Surrogate-model predictions

We ran surrogate r²SCAN+rVV10 on P21/m MoTe2(001) on P63mc CdSe(10-10) (remark: this method failed a lab check: work of separation) and found that its interfacial work of separation is 0.27 J/m2.
We ran surrogate r²SCAN+rVV10 on orthorhombic Cr₃C₂(001) deposited on cubic YP(100) and found that its interfacial work of separation is 2.64 J/m2.
We ran surrogate r²SCAN+rVV10 on fcc Pt(100) deposited on L12 NbIr₃(111) and found that its interfacial work of separation is 5.04 J/m2.
When tetragonal RbAgO(110) deposited on orthorhombic TaVO₅(100) is calculated with surrogate r²SCAN+rVV10, the interfacial work of separation is 0.43 J/m2.
We ran surrogate r²SCAN+rVV10 on orthorhombic CaZrO₃(100) deposited on cubic Ge(110) and found that its interfacial work of separation is 1.39 J/m2.
When pyrite-type PdAs₂(100) deposited on cubic NiAl(110) is calculated with surrogate r²SCAN+rVV10, the interfacial work of separation is 1.87 J/m2.
When CrB-type NiB(111) deposited on α-BiNbO₄(110) is calculated with surrogate r²SCAN+rVV10 (remark: this method failed a lab check: work of separation), the interfacial work of separation is 1.25 J/m2.
We ran surrogate r²SCAN+rVV10 on cubic SrHg(110) deposited on cubic HfC(100) and found that its interfacial work of separation is 1.51 J/m2.
We ran surrogate r²SCAN+rVV10 on tetragonal FePt(001) deposited on hexagonal MnTe(0001) (remark: this method failed a lab check: work of separation) and found that its interfacial work of separation is 1.87 J/m2.
When orthorhombic Nb₂C(201) deposited on cubic YH₂(111) is calculated with surrogate r²SCAN+rVV10, the interfacial work of separation is 2.49 J/m2.
When P-6m2 MoP(10-10) on Pnma Co2Si(001) is calculated with surrogate r²SCAN+rVV10, the interfacial work of separation is 3.11 J/m2.
We ran surrogate r²SCAN+rVV10 on P63/mmc InSe(0001) on P-3m1 La2O2Se(0001) and found that its interfacial work of separation is 0.43 J/m2.
We ran surrogate r²SCAN+rVV10 on Fm-3m Co2MnSi(110) on I4/mmm ZrAl3(001) and found that its interfacial work of separation is 3.55 J/m2.
When bcc Na(100) deposited on rhombohedral KTbS₂(10-14) is calculated with surrogate r²SCAN+rVV10 (remark: this method failed a lab check: work of separation), the interfacial work of separation is 0.64 J/m2.
When Co(0001) deposited on Sn-terminated Zr₂SnC(0001) (211 MAX type) is calculated with surrogate r²SCAN+rVV10 (remark: this method has passed no lab check, and failed one on pairs that react), the interfacial work of separation is 3.31 J/m2.
When Au(001) deposited on WSi₂(001) (molybdenum disilicide type) is calculated with surrogate r²SCAN+rVV10 (remark: this method has passed no lab check, and failed one on pairs that react), the interfacial work of separation is 2.88 J/m2.
When Re(0001) deposited on KCl(110) (rock salt type) is calculated with surrogate r²SCAN+rVV10 (remark: this method failed a lab check: a work of adhesion's change between two substrates), the interfacial work of separation is 0.45 J/m2.
We ran surrogate r²SCAN+rVV10 on Ga(010) on WB(112) (α-MoB structure) (remark: this method has passed no lab check, and failed one on pairs that react) and found that its interfacial work of separation is 2.5 J/m2.
We ran surrogate r²SCAN+rVV10 on fcc Ni(100) deposited on monoclinic TaSb₂(20-1) and found that its interfacial work of separation is 2.9 J/m2.
We ran surrogate r²SCAN+rVV10 on tetragonal CuAu(101) deposited on hexagonal Al₅C₃N(0001) (remark: this method failed a lab check: work of separation) and found that its interfacial work of separation is 1.46 J/m2.
When cubic ZrRu(100) deposited on orthorhombic SrZrO₃(010) is calculated with surrogate r²SCAN+rVV10 (remark: this method failed a lab check: work of separation), the interfacial work of separation is 1.95 J/m2.
We ran surrogate r²SCAN+rVV10 on tetragonal CuAu(001) deposited on tetragonal Sn(100) and found that its interfacial work of separation is 2.38 J/m2.
When orthorhombic V₃B₄(001) deposited on hexagonal NbN(10-10) is calculated with surrogate r²SCAN+rVV10, the interfacial work of separation is 5.37 J/m2.
We ran surrogate r²SCAN+rVV10 on Pmmn CrSBr(001) on I4/mmm Na2HgO2(001) and found that its interfacial work of separation is 0.25 J/m2.